Values estimated by a neural network for materials that may not exist.

Calculations on the hexagonal Ru7B3(0001)/orthorhombic SiB3(010) contact with ML-r2SCAN+rVV10 with HSE06 band edges (remark: this method failed a lab check) yield an electron barrier of 0.89 eV.
With ML-r2SCAN+rVV10 with HSE06 band edges, we obtain for the orthorhombic NiB(010)/orthorhombic CaZrO3(001) contact (remark: this method failed a lab check) an electron barrier of 2.16 eV.
With ML-r2SCAN+rVV10 with HSE06 band edges, we obtain for the hexagonal Ti3Al(0001)/orthorhombic Cu3AsS4(010) contact (remark: this method failed a lab check) an electron barrier of 0.45 eV.
With ML-r2SCAN+rVV10 with HSE06 band edges, we obtain for the hexagonal TaSi2(10-10)/cubic PbSe(100) contact (remark: this method failed a lab check) an electron barrier of -0.27 eV.